Read every value below as a machine-learned estimate of what the stated method would give, not as a calculation or measurement. Some random noise has been added.

With exchange and correlation described by ML-estimated DFT-HSE06, the E_b (energy cost of separating the pair) for neutral pair from neutral constituents for interstitial Mn next to interstitial Zn in rutile TiO2 (P42/mnm) is 0.05 eV.
Here the E_bind for neutral defects (positive = bound) for an Al–Cr defect pair (Alᵢ–Crᵢ) in α-quartz GeO₂ is given by ML-estimated DFT-HSE06 as 1.3 eV.
With the ML-estimated DFT-HSE06 functional, the binding energy (positive if they attract) (between neutral defects) for Au on C's site next to Sc on C's site in C (Fd-3m) works out to 3.28 eV.
We report the ML-estimated DFT-HSE06 binding energy E_b (> 0 is attractive) for neutral pair from neutral constituents for a Na-on-In substitution neighboring interstitial Li in CuAu-type In0.5Ga0.5As (an ordered alloy) as 1.2 eV.
What does ML-estimated DFT-HSE06 give for the pair binding energy (positive = bound) for neutral pair from neutral constituents of the (Ta_i–Be_Cu) defect complex in Cu2O (No. 224)? 0.1 eV.
With the ML-estimated DFT-HSE06 functional, the association energy (neutral pair from neutral constituents, positive = bound) for the Si(P)-Co(i) associate in zinc-blende InP works out to 1.5 eV.
Going by ML-estimated DFT-HSE06, the binding energy (> 0 is attractive) for neutral defects for Hf(W)-Cl(i) in 2H-tungsten(IV) selenide should be 0.51 eV.
Evaluating the binding energy (positive if they attract) (between neutral defects) for an O vacancy next to an Au interstitial defect (V$_\text{O}$–Au$_\text{i}$) in ordered Hf$_{0.5}$Zr$_{0.5}$O$_{2}$ (Pc, #7, ordered alloy phase) with ML-estimated DFT-HSE06 gives about 6.2 eV.
For reference, the ML-estimated DFT-HSE06 association energy (neutral pair from neutral constituents, energy cost of separating the pair) for a complex of a vacancy on the Mo sublattice and As on the S site in 2H-molybdenum(IV) sulfide is 1.5 eV.
Note that the ML-estimated DFT-HSE06 binding energy of the complex (isolated defects minus complex) for neutral defects for fluorine incorporated on the oxygen sublattice paired with lithium at an interstitial site in anatase (titania) is -0.04 eV.
We consider the Pd_Ga–C_N complex in wurtzite GaN (P63mc, no. 186), for which the ML-estimated DFT-HSE06 pair binding energy (neutral pair from neutral constituents, energy cost of separating the pair) is 1.54 eV.
With the ML-estimated DFT-HSE06 functional, the binding energy (positive if they attract) (between neutral defects) for a vacancy of Be next to interstitial Cu in wurtzite BeO (P63mc) works out to 11.0 eV.
The ML-estimated DFT-HSE06 prediction for the neutral-pair binding energy (positive when the pair is more stable than its separate neutral parts) of a vacant W site directly beside one hydrogen atom adsorbed on the sheet in single-layer WS₂ is 2.3 eV.
Property: binding energy (positive if they attract) (between neutral defects); system: the Be(Hf)–C(O) center in HfO2 (Pca21); ML-estimated DFT-HSE06 value: 2.9 eV.
The ML-estimated DFT-HSE06 E_b (isolated defects minus complex) for neutral pair from neutral constituents for a substitutional P impurity at the W site neighboring a substitutional Te impurity at the S site (PW–TeS) in 2H-WS2 (P6_3/mmc) is 0.1 eV.
The pair binding energy for neutral pair from neutral constituents (positive = bound) obtained with ML-estimated DFT-HSE06 for a sodium–hydrogen defect pair (Na_i–H_i) in gallium arsenide is 0.5 eV.
Estimated association energy for neutral pair from neutral constituents (isolated defects minus complex) for the Ag-vacancy pair (AgSi–VSi) in alpha-quartz silica (ML-estimated DFT-HSE06): about 3.1 eV.
